Machine-learning estimates, not calculations

compound, symmetry, case, method, remark, result
α-Al2O3, R-3c, La_Al substitution beside substitutional I on the O sublattice, ML-HSE06, shallow levels aren't counted, transition level above valence band (+1/-1) 7.23 eV
hexagonal GaN, -, "complex of a P atom occupying a N site and an extra, interstitial Cu atom", ML-estimated HSE06, shallow levels aren't counted, +2/+1 thermodynamic level (from VBM) 0.66 eV